Learned estimates of DFT results for possibly hypothetical materials (not simulated directly):

SrSc₃Al₂ (#12) by ML-r²SCAN -> plasma energy 1.7 eV